A fitted model's guesses for real and hypothetical materials:

ML-r²SCAN+rVV10 with HSE06 band edges run on Fm-3m Al(110) on P63mc ZnO(11-20) (remark: this method failed a lab check) finished: electron Schottky barrier = -0.11 eV